Machine-learning estimates, not calculations

Pt(100) [Fm-3m]/ZnAl2Se4(001) [I-4] interface by ML-estimated r²SCAN+rVV10 (remark: this method failed a lab check: work of separation) => work of separation 1.98 J/m²
CrB4(100) [Pnnm]/Si(100) [Fd-3m] interface by ML-estimated r²SCAN+rVV10 (remark: this method failed a lab check: work of separation) => work of separation 3.92 J/m²
Im-3m Mo(111) on P63/mmc YSF(0001) by ML-estimated r²SCAN+rVV10 (remark: this method failed a lab check: work of separation) => work of separation 1.12 J/m²
Pm-3m NbO(100) on Fm-3m Ir(100) by ML-estimated r²SCAN+rVV10 => work of separation 5.81 J/m²
MgO(100) [Fm-3m]/NaHoS2(0001) [R-3m] interface by ML-estimated r²SCAN+rVV10 => work of separation 0.36 J/m²
TaN(100) [Fm-3m]/LuN(100) [Fm-3m] interface by ML-estimated r²SCAN+rVV10 (remark: this method failed a lab check: work of separation) => work of separation 1.29 J/m²
Hf3AlN(001) [Cmcm]/ScRh3(100) [Pm-3m] interface by ML-estimated r²SCAN+rVV10 => work of separation 5.58 J/m²
Sr-terminated SrMoO3(001) with a Re(0001) overlayer by ML-estimated r²SCAN+rVV10 (remark: this method has passed no lab check, and failed one on pairs that react) => work of separation 1.33 J/m²
Fm-3m Pb(100) on R-3c MgCO3(10-14) by ML-estimated r²SCAN+rVV10 (remark: this method failed a lab check: work of separation) => work of separation 0.31 J/m²
P-6m2 MoC(11-20) on I4/mmm HfH2(101) by ML-estimated r²SCAN+rVV10 => work of separation 3.63 J/m²
PtIn2(110) [Fm-3m]/ZnGeP2(110) [I-42d] interface by ML-estimated r²SCAN+rVV10 (remark: this method failed a lab check: work of separation) => work of separation 1.38 J/m²
VH2(111) [Fm-3m]/Tc(10-11) [P6_3/mmc] interface by ML-estimated r²SCAN+rVV10 => work of separation 4.34 J/m²
Ga2O3(10-11) [R-3c]/Sr4P2O(001) [I4/mmm] interface by ML-estimated r²SCAN+rVV10 => work of separation 1.75 J/m²
R3c LiTaO3(11-20) on P-3m1 CaMg2Sb2(10-11) by ML-estimated r²SCAN+rVV10 => work of separation 1.12 J/m²
Fm-3m Ir(111) on Fm-3m PbTe(111) by ML-estimated r²SCAN+rVV10 (remark: this method failed a lab check: work of separation) => work of separation 1.2 J/m²
LaPO4(001) with an Y(0001) overlayer by ML-estimated r²SCAN+rVV10 (remark: this method failed a lab check: a work of adhesion's change between two substrates) => work of separation 1.42 J/m²
MgAl2O4(001) with a Cu(001) overlayer by ML-estimated r²SCAN+rVV10 (remark: this method failed a lab check: a work of adhesion's change between two substrates) => work of separation 0.78 J/m²
P63/mcm Nb5N6(10-10) on Im-3m Nb(100) by ML-estimated r²SCAN+rVV10 => work of separation 3.98 J/m²
TiB(001) [Pnma]/Dy(0001) [P6_3/mmc] interface by ML-estimated r²SCAN+rVV10 => work of separation 3.6 J/m²
NbSi2(0001) [P6_222]/YSe(100) [Fm-3m] interface by ML-estimated r²SCAN+rVV10 => work of separation 1.99 J/m²
MoN(0001) with a V(110) overlayer by ML-estimated r²SCAN+rVV10 (remark: this method has passed no lab check, and failed one on pairs that react) => work of separation 6.24 J/m²
P4/mbm V3B2(100) on I4/mmm KrF2(112) by ML-estimated r²SCAN+rVV10 (remark: this method failed a lab check: work of separation) => work of separation 7.51 J/m²
WC(10-11) [P-6m2]/NaInS2(10-11) [R-3m] interface by ML-estimated r²SCAN+rVV10 (remark: this method failed a lab check: work of separation) => work of separation 1.61 J/m²
Al(100) [Fm-3m]/NaTmS2(10-14) [R-3m] interface by ML-estimated r²SCAN+rVV10 (remark: this method failed a lab check: work of separation) => work of separation 0.94 J/m²
ZrS3(001) [P2_1/m]/CdP2(100) [Pna2_1] interface by ML-estimated r²SCAN+rVV10 => work of separation 0.39 J/m²
Ta(111) [Im-3m]/CdS(111)B [F-43m] interface by ML-estimated r²SCAN+rVV10 (remark: this method failed a lab check: work of separation) => work of separation 2.93 J/m²
Fd-3m LuRh2(110) on P63/mmc Ti2GaC(0001) by ML-estimated r²SCAN+rVV10 => work of separation 4.65 J/m²
InGaAs2(001) [P-4m2] [zincblende (100)]/CuBr(110) [F-43m] interface by ML-estimated r²SCAN+rVV10 => work of separation 0.54 J/m²
CaTe(100) [Fm-3m]/CsO(010) [Immm] interface by ML-estimated r²SCAN+rVV10 => work of separation 0.55 J/m²
F-43m NiMnSb(111) on Im-3m Ta(110) by ML-estimated r²SCAN+rVV10 => work of separation 3.7 J/m²
Co(0001) [P6_3/mmc]/KLuS2(10-11) [R-3m] interface by ML-estimated r²SCAN+rVV10 (remark: this method failed a lab check: work of separation) => work of separation 1.04 J/m²
MgPd(100) [Pm-3m]/Nb4N5(100) [I4/m] interface by ML-estimated r²SCAN+rVV10 => work of separation 2.29 J/m²